Machine-learning estimates, not calculations

- tetragonal Nb$_{3}$Si(110)/CsCl-type NdZn(110) stack: ML-r²SCAN+rVV10 work of separation 3 J/m²
- I41/a SrZnF4(112) on R-3m Ba2PCl(0001): ML-r²SCAN+rVV10 work of separation 0.6 J/m²
- tetragonal BaSe$_{3}$(100)/trigonal BaMg$_{2}$P$_{2}$(0001) stack: ML-r²SCAN+rVV10 work of separation 1.2 J/m²
- cubic BaTe(100)/cubic ZnSe(100) stack: ML-r²SCAN+rVV10 work of separation 0.6 J/m²
- trigonal BeF$_{2}$(01$\bar{1}$1)/rock-salt MgO(100) stack: ML-r²SCAN+rVV10 work of separation 0.9 J/m²
- hexagonal Ti$_{2}$AlC(0001)/tetragonal Pt$_{3}$Ge(112) stack: ML-r²SCAN+rVV10 work of separation 5.2 J/m²
- hexagonal Mo$_{2}$GaC(0001)/cubic YIr$_{2}$(110) stack: ML-r²SCAN+rVV10 work of separation 5 J/m²
- rhombohedral RbLuS$_{2}$(10$\bar{1}$1)/trigonal MgAl$_{2}$C$_{2}$(10$\bar{1}$1) stack: ML-r²SCAN+rVV10 work of separation 0.6 J/m²
- D03 LaMg$_{3}$(100)/cubic Ir(100) stack: ML-r²SCAN+rVV10 work of separation 4.3 J/m²
- Fm-3m YP(100) on Cmc21 Cs2S3(010): ML-r²SCAN+rVV10 (remark: this method failed a lab check: work of separation) work of separation 0.4 J/m²
- P-421c Pd4S(001) on I4/mmm Y2BiO2(101): ML-r²SCAN+rVV10 work of separation 2.2 J/m²
- tetragonal Ta$_{2}$B(211)/tetragonal Mo$_{2}$B(211) stack: ML-r²SCAN+rVV10 work of separation 5.6 J/m²
- trigonal Nd$_{2}$O$_{2}$Se(01$\bar{1}$1)/tetragonal BiOI(001) stack: ML-r²SCAN+rVV10 work of separation 0.4 J/m²
- cubic LaSb(100)/hexagonal SrAgP(0001) stack: ML-r²SCAN+rVV10 (remark: this method failed a lab check: work of separation) work of separation 0.9 J/m²
- cubic TiIr$_{3}$(100)/rock-salt ErAs(100) stack: ML-r²SCAN+rVV10 work of separation 3.1 J/m²
- cubic LaSe(100)/hexagonal TiB$_{2}$(10$\bar{1}$2) stack: ML-r²SCAN+rVV10 work of separation 2.2 J/m²
- cubic ZnSe(110)/orthorhombic PbZrO$_{3}$(100) stack: ML-r²SCAN+rVV10 work of separation 0.7 J/m²
- orthorhombic InGaN$_{2}$(100) [wurtzite (11-20)]/PuBr3-type DyCl$_{3}$(001) stack: ML-r²SCAN+rVV10 work of separation 0.5 J/m²
- Cu(111) on Si-ended CoSi(111) (FeSi structure): ML-r²SCAN+rVV10 (remark: this method has passed no lab check, and failed one on pairs that react) work of separation 3.2 J/m²
- Pm-3m NiAl(110) on Pnma Sb2S3(100): ML-r²SCAN+rVV10 (remark: this method failed a lab check: work of separation) work of separation 0.7 J/m²
- tetragonal Ta$_{2}$Si(112)/tetragonal Pd$_{4}$S(100) stack: ML-r²SCAN+rVV10 work of separation 4.7 J/m²
- cubic C(100)/rhombohedral KErS$_{2}$(10$\bar{1}$4) stack: ML-r²SCAN+rVV10 work of separation 0.8 J/m²
- I4/mcm Co2B(110) on Pnma Co2Si(001): ML-r²SCAN+rVV10 work of separation 4.9 J/m²
- C15 ScNi$_{2}$(111)/tetragonal Ba$_{2}$SnO$_{4}$(001) stack: ML-r²SCAN+rVV10 (remark: this method failed a lab check: work of separation) work of separation 1.8 J/m²